Fm-3m Au(110) on Pnma Mg2SiO4(010) was studied in ML-r²SCAN+rVV10 with HSE06 band edges (remark: this method failed a lab check), where its Schottky barrier Φn equals 3.50 eV.
Ti2AlN(0001) deposited on Bi2Se3(0001) was studied in ML-r²SCAN+rVV10 with HSE06 band edges (remark: this method failed a lab check), where its Schottky barrier Φn equals -0.58 eV.
TiSi2(111) (Fddd) deposited on InGaAs2(100) [zincblende (110)] was studied in ML-r²SCAN+rVV10 with HSE06 band edges (remark: this method failed a lab check), where its Schottky barrier Φn equals -0.05 eV.
RuO2(100) deposited on LaOS(110) was studied in ML-r²SCAN+rVV10 with HSE06 band edges (remark: this method failed a lab check), where its Schottky barrier Φn equals 2.51 eV.
Within ML-r²SCAN+rVV10 with HSE06 band edges, P41212 Ti5Si4(100) on P63mc InN(11-20) (remark: this method failed a lab check) is found to have a Schottky barrier Φn of -0.80 eV.
NbSe2(0001) deposited on Ge2Sb2Te5(0001), fit 2 was studied in ML-r²SCAN+rVV10 with HSE06 band edges (remark: this method failed a lab check), where its Schottky barrier Φn equals 0.46 eV.
Within ML-r²SCAN+rVV10 with HSE06 band edges, hexagonal NbN(10-10) deposited on AlN(11-20) (remark: this method failed a lab check) is found to have a Schottky barrier Φn of 3.38 eV.
Within ML-r²SCAN+rVV10 with HSE06 band edges, Pd3Te2(010) deposited on hexagonal Si3N4(10-10), fit 3 (remark: this method failed a lab check) is found to have a Schottky barrier Φn of 4.19 eV.
TiAl3(001) deposited on V2O5(001) was studied in ML-r²SCAN+rVV10 with HSE06 band edges (remark: this method failed a lab check), where its Schottky barrier Φn equals 0.21 eV.
Within ML-r²SCAN+rVV10 with HSE06 band edges, SrNbO3(010) deposited on Bi4Si3O12(110) (remark: this method failed a lab check) is found to have a Schottky barrier Φn of 1.49 eV.
Within ML-r²SCAN+rVV10 with HSE06 band edges, TiRe(110) deposited on rhombohedral GeTe(11-20) (remark: this method failed a lab check) is found to have a Schottky barrier Φn of 0.49 eV.
Within ML-r²SCAN+rVV10 with HSE06 band edges, Pm-3m RuAl(100) on R-3m B6O(0001) (remark: this method failed a lab check) is found to have a Schottky barrier Φn of 0.45 eV.
Within ML-r²SCAN+rVV10 with HSE06 band edges, V2AlC(10-10) deposited on AlAs(110) (remark: this method failed a lab check) is found to have a Schottky barrier Φn of 0.70 eV.
Within ML-r²SCAN+rVV10 with HSE06 band edges, AlTi4N3(0001) deposited on Sm2O2S(01-11) (remark: this method failed a lab check; 4f levels left out) is found to have a Schottky barrier Φn of 0.54 eV.
TiSi2(010) (Cmcm) deposited on Pr2O2Se(0001) was studied in ML-r²SCAN+rVV10 with HSE06 band edges (remark: this method failed a lab check; 4f levels left out), where its Schottky barrier Φn equals 0.73 eV.
Within ML-r²SCAN+rVV10 with HSE06 band edges, TaAs(103) deposited on BaZrO3(110) (remark: this method failed a lab check) is found to have a Schottky barrier Φn of 0.86 eV.
P63/mmc Ti(0001) on Fm-3m SnF3(100) was studied in ML-r²SCAN+rVV10 with HSE06 band edges (remark: this method failed a lab check), where its Schottky barrier Φn equals 0.87 eV.
Pt(111) deposited on Bi2O2Se(101) was studied in ML-r²SCAN+rVV10 with HSE06 band edges (remark: this method failed a lab check), where its Schottky barrier Φn equals -0.02 eV.
Within ML-r²SCAN+rVV10 with HSE06 band edges, R32 Ni3Se2(01-12) on P-1 In4Sn3O12(001) (remark: this method failed a lab check) is found to have a Schottky barrier Φn of -0.18 eV.
SrMg(111) deposited on AgYTe2(100) was studied in ML-r²SCAN+rVV10 with HSE06 band edges (remark: this method failed a lab check), where its Schottky barrier Φn equals 0.45 eV.
MoSi2(110) deposited on NaCl(100) was studied in ML-r²SCAN+rVV10 with HSE06 band edges (remark: this method failed a lab check), where its Schottky barrier Φn equals 2.44 eV.
Within ML-r²SCAN+rVV10 with HSE06 band edges, Fm-3m CoSi2(111) on I-4 BAsO4(100) (remark: this method failed a lab check) is found to have a Schottky barrier Φn of 1.29 eV.
Within ML-r²SCAN+rVV10 with HSE06 band edges, Ni3Sn4(20-1) deposited on Ca3AsN(100), fit 4 (remark: this method failed a lab check) is found to have a Schottky barrier Φn of 1.18 eV.
I4/mmm In(101) on R-3m SrZrN2(10-14) was studied in ML-r²SCAN+rVV10 with HSE06 band edges (remark: this method failed a lab check), where its Schottky barrier Φn equals -0.15 eV.